Estimates from a network trained on simulations for known or invented materials (not first-principles results)

ML-r2SCAN+D3 run on amorphous Sb21S49Se30 (remark: a learned potential made the glass) finished: formation energy = 0.0 eV/atom
ML-r²SCAN run on ScGa2/GaP(001) interface finished: interface energy = 0.4 J/m²
ML-r²SCAN run on KHg2(AlO3)Br2 (Pm) (remark: without LO-TO splitting) finished: highest zone-center phonon frequency = 856 cm⁻¹
ML-r2SCAN with HSE06 band edges run on monoclinic CaBi2O4 (C2/c, No. 15), missing O atom (VO) (remark: further charges may be stable) finished: transition level above valence band (+1/0) = 2.5 eV
ML-HSE06 on a learned potential's paths run on tetragonal CaGeP2 (I-42d, No. 122), interstitial Ca (Ca_i) diffusion, ion charge: 2, path: the easiest finished: migration barrier = 0.3 eV
ML-r²SCAN run on orthorhombic MoRh2Cu (010) surface (Pmc2_1, No. 26) finished: surface energy = 2.3 J/m²
ML-r2SCAN+rVV10 with HSE06 band edges run on Au(001) on top of ScN(001) finished: electron barrier = 0.2 eV
an ML model of a learned potential run on amorphous Si84Al10Sc6 oxynitride with 10% N finished: density = 2.4 g/cm³
ML-r2SCAN+rVV10 run on orthorhombic ZrSnS3 (Pnma, No. 62), Zr and Sn on each other's sites, charge: 0 finished: energy to exchange two nearby atoms = 2.4 eV
ML-r²SCAN run on amorphous Ta42Al30La19B9 oxide (remark: a learned potential made the glass) finished: static dielectric constant = 15
ML-r2SCAN+rVV10 with HSE06 band edges run on 1L-GaSe/Ru(10-11) (remark: this method failed a lab check) finished: electron barrier = 1.0 eV
ML-r²SCAN run on Cd3La on amorphous SiO2 (remark: a learned potential made the glass; this method failed a lab check) finished: effective work function = 3.4 eV